In place of calculations or measurements, all entries below give a machine-learned model's estimate of what the named method would yield. Some random noise has been added.

For the binding energy (positive means attraction) for neutral defects for interstitial S next to interstitial vanadium in diamond-cubic Ge (Fd-3m), the ML-estimated HSE06 value is 1.1 eV.
Question: For a substitutional cobalt impurity paired with a palladium interstitial in diamond-cubic germanium (Fd3̄m, cubic), what is the binding energy for neutral defects (positive if bound) in ML-estimated HSE06? Answer: 1.4 eV.
The ML-estimated HSE06 value of the binding energy (positive if they attract) (between neutral defects) for a Na–Zn defect pair (Na_i–Zn_i) in diamond-cubic Ge is 1.0 eV.
With the ML-estimated HSE06 functional, the binding energy E_b for neutral defects (energy released on pairing) for Cr on Ge's site next to Se on Si's site in zinc-blende SiGe (F-43m, an ordered alloy) works out to 1.9 eV.
With the ML-estimated HSE06 functional, the pairing energy (positive if bound) for neutral pair from neutral constituents for a complex of Ni incorporated on the Ge sublattice and Na incorporated on the Si sublattice in zinc-blende Si0.5Ge0.5 (ordered alloy phase) works out to about 1.3 eV.
For the overall binding energy for the vacancy-centred ZnGaV cluster in diamond cubic Si (Fd-3m) (remark: all defects neutral), the ML-estimated HSE06 value is 3.18 eV.
Q: What is the ML-estimated HSE06 pair binding energy (neutral defects, energy cost of separating the pair) for a Hf interstitial complexed with a Fe interstitial in α-Ge? A: 1.67 eV.
The predicted total cluster binding energy for the dopant-decorated vacancy Be3TeV in diamond-cubic Ge (Fd-3m) (remark: all defects neutral), using ML-estimated HSE06, is about 4.7 eV.
This section concerns the platinum interstitial held at a vacancy whose nearest neighbours include two In in Si-I, whose interstitial binding energy (relative to the existing neutral cluster and a distant neutral interstitial, positive if bound) in ML-estimated HSE06 is about 3.2 eV.
System: a pair made of boron at an interstitial site and zinc at an interstitial site (B_i–Zn_i) in diamond cubic Si; functional: ML-estimated HSE06; pairing energy (> 0 is attractive) for neutral defects: 1.72 eV.
ML-estimated HSE06 puts the interstitial detachment energy (cost of moving the added interstitial far from the cluster, all species neutral) for the Cr_i defect attached to the Te2V complex in diamond cubic Si (Fd-3m) at 1.40 eV.
Property: full dissociation energy (cost of separating the cluster into a vacancy and individual dopants, all neutral); system: a complex of one vacancy and two Te and two P on adjoining lattice sites in diamond-cubic germanium (Fd-3m); ML-estimated HSE06 value: 7.7 eV.
Based on ML-estimated HSE06, the total binding energy (energy released on assembling the neutral cluster from isolated neutral defects) for the vacancy-centred NGa2V cluster in germanium (Ge) is estimated at 2.9 eV.
We report the ML-estimated HSE06 pair binding energy (energy released on pairing) for neutral pair from neutral constituents for magnesium at a substitutional site next to nitrogen at a substitutional site in diamond cubic elemental silicon as about 2.9 eV.
[ML-estimated HSE06] The pair binding energy for neutral pair from neutral constituents (positive = bound) for a complex of Nb replacing Si and S replacing Si in zincblende Si0.5Ge0.5 (F-43m, alloy in an ordered configuration) is 0.9 eV.
